Machine-learning estimates for possibly hypothetical materials:

Within ML-r²SCAN, Cs3Na2GaMo4O16 (space group I-42d, #122) is found to have a G-modulus of 11.4 GPa.